ML estimates (not calculations)

| Crystal | Space group | Method | Valence band maximum below the vacuum level [eV] |
|---|---|---|---|
| monoclinic Mn4Sn2TaSbO13(101) surface | #4 | ML-r2SCAN | 5.11 |
| trigonal SrGaGeH(11-20) surface | #156 | ML-r2SCAN | 3.96 |
| orthorhombic SiC2N4(110) surface | #33 | ML-r2SCAN+rVV10 | 6.55 |
| triclinic ordered Mg0.5Cd0.5Cr2O7(010) surface | #1 | ML-r2SCAN+U+rVV10 | 8.59 |